Mg on AlN(10-10) / ML-r2SCAN / interface energy: 1.50 J/m²
CdS(000-1) with a PtSi overlayer / ML-r2SCAN / interface energy: 0.86 J/m²
ZnO(10-10) with a ScGa2 overlayer / ML-r2SCAN / interface energy: -1.55 J/m²
ZnO(000-1) with a NbPt2 overlayer / ML-r2SCAN / interface energy: 0.85 J/m²
TaIr3 on BP(110) / ML-r2SCAN / interface energy: 2.02 J/m²
4H-SiC(0001) with a Rh2Sn overlayer / ML-r2SCAN / interface energy: 0.76 J/m²
ZnS(110) with a NbIr3 overlayer / ML-r2SCAN / interface energy: 1.67 J/m²
Ga2AsSb(110) with a ZrZn2 overlayer / ML-r2SCAN / interface energy: 0.34 J/m²
CdSe(0001) with a NbC overlayer / ML-r2SCAN / interface energy: 0.36 J/m²
Ga2AsP(110) with a HfSn overlayer / ML-r2SCAN / interface energy: 0.29 J/m²
Ge(001) with a Ta2B overlayer / ML-r2SCAN / interface energy: 1.37 J/m²
β-Ga2O3(001) with a Ti3Pt5 overlayer / ML-r2SCAN / interface energy: 0.04 J/m²
Ga2AsSb(001) with a Gd5Si3 overlayer / ML-r2SCAN / interface energy: -0.97 J/m²
Ge(110) with a TaB overlayer / ML-r2SCAN / interface energy: 1.82 J/m²
AlN(0001) with a Ti3AlC2 overlayer / ML-r2SCAN / interface energy: -0.39 J/m²
diamond(111) with a Pd5B2 overlayer / ML-r2SCAN / interface energy: 3.71 J/m²
InAlAs2(110) with a Cr3Si overlayer / ML-r2SCAN / interface energy: 2.12 J/m²
InAlP2(110) with a Ti3Au overlayer / ML-r2SCAN / interface energy: -0.12 J/m²
SiGe(001) with a MgGa2 overlayer / ML-r2SCAN / interface energy: 0.66 J/m²
Ti3Pd5 on AlN(0001) / ML-r2SCAN / interface energy: 1.98 J/m²
4H-SiC(000-1) with a LaOs2 overlayer / ML-r2SCAN / interface energy: 0.93 J/m²
Ru2B3 on GaP(001) / ML-r2SCAN / interface energy: 1.28 J/m²
CdS(0001) with a Sc overlayer / ML-r2SCAN / interface energy: -3.62 J/m²